Machine-learning estimates, not calculations

h-BN [P63/mmc], Fe on B's site next to interstitial Cu / surrogate HSE06 (remark: shallow levels aren't counted) / (1+/2+) charge transition level below the CBM: 5.09 eV
β-Ga2O3 [C2/m], C on O's site next to interstitial Mn / ML-HSE06 (remark: shallow levels aren't counted) / (1+/2+) charge transition level below the CBM: 1.83 eV
2H-WSe₂ [P6₃/mmc], W vacancy neighboring a Si atom occupying a W lattice site (V_W–Si_W) / estimated HSE06 (remark: shallow levels aren't counted) / (2-/1-) charge transition level below the CBM: 0.68 eV
wurtzite AlN [P6₃mc], P atom occupying a N lattice site neighboring a Mo atom occupying an Al lattice site (P_N–Mo_Al) / surrogate HSE06 (remark: shallow levels aren't counted) / (2+/3+) charge transition level below the CBM: 4.57 eV
argutite (GeO₂), interstitial Cu atom neighboring a Hf atom occupying a Ge lattice site (Cuᵢ–Hf_Ge) / surrogate HSE06 (remark: shallow levels aren't counted) / (2+/3+) charge transition level below the CBM: 3.6 eV
wurtzite GaN, N self-interstitial neighboring a Sn atom occupying a Ga lattice site (Nᵢ–Sn_Ga) / estimated HSE06 (remark: shallow levels aren't counted) / (1+/2+) charge transition level below the CBM: 2.05 eV
diamond cubic Si, interstitial Cr atom neighboring an interstitial C atom (Crᵢ–Cᵢ) / estimated HSE06 (remark: shallow levels aren't counted) / (0/1+) charge transition level below the CBM: 0.89 eV
bixbyite Y₂O₃, Zn atom occupying an Y lattice site neighboring a Mg atom occupying an Y lattice site (Zn_Y–Mg_Y) / surrogate HSE06 (remark: shallow levels aren't counted) / (0/1+) charge transition level below the CBM: 4.8 eV
orthorhombic Si₂N₂O [Cmc2₁], interstitial C atom neighboring an Y atom occupying a Si lattice site (Cᵢ–Y_Si) / ML-HSE06 (remark: shallow levels aren't counted) / (1-/0) charge transition level below the CBM: 3.37 eV
ferroelectric orthorhombic HfO₂, O-on-Hf antisite neighboring a Mg atom occupying a Hf lattice site (O_Hf–Mg_Hf) / ML-HSE06 (remark: shallow levels aren't counted) / (1-/0) charge transition level below the CBM: 4.49 eV
beta-Si₃N₄, Sn atom occupying a Si lattice site neighboring a N-on-Si antisite (Sn_Si–N_Si) / surrogate HSE06 (remark: shallow levels aren't counted) / (5-/3-) charge transition level below the CBM: 0.83 eV
2H-MoS2 [P63/mmc], Mg on Mo's site next to Ti on Mo's site / estimated HSE06 (remark: shallow levels aren't counted) / (3-/2-) charge transition level below the CBM: 0.25 eV